Rough figures, taken from calculations and perturbed at random

At the approximate DFT (r2SCAN) level, carbon interstitial migration in ordered zincblende SiGe (F-43m, no. 216) (q=0) shows a migration barrier in all three dimensions of 0.63 eV.

At the approximate hybrid DFT (HSE06) level, B_Si-F_C in 4H-SiC shows a complex binding energy for B_Si^-1 + F_C^+3 -> (B_Si–F_C)^+2 (positive means attraction) of 2.91 eV.